# ML estimates for known or invented materials (not calculations)

With ML-r²SCAN, we obtain for ZrO₂ with a Ti₃La overlayer (remark: a learned potential made the glass) a work of adhesion W_ad for rigid separation of 3.82 J/m2.
Calculations on the (201̄) face of Ra₂Cu₂NpS₅ (C2/m) with ML-RPBE yield a RPBE-calculated adsorption energy E_ads for CH₃ of 1.20 eV.